La2Cu3GaSn4 in P-4m2 | ML-r²SCAN | Im ε_inter at ħω = 3 eV: 16
SiRu3Cl2F9 in Pmmn | an ML model of an independent-particle absorption spectrum (r2SCAN+rVV10, shifted to HSE06's gap) | index of refraction at 589 nm: 2.1
Be5Si2N6 in C2/c, at 300 kelvin | ML-r²SCAN | ω at 50% κ_ph accumulation: 167 cm^-1
CaOCo2 in R-3m | ML-r²SCAN | L*: 72
PdP4 in P2_1/c | ML-r²SCAN | Im ε_inter at ħω = 1 eV: 17
B5H4LiNO3S in P-1 | ML-r2SCAN+rVV10 | C44: 9 GPa
Ac3Cr2TiO9 in C2 | ML-r2SCAN+U | universal elastic anisotropy index: 0.05
Sc2Nb in C2/m | ML-r²SCAN | C66: 41 GPa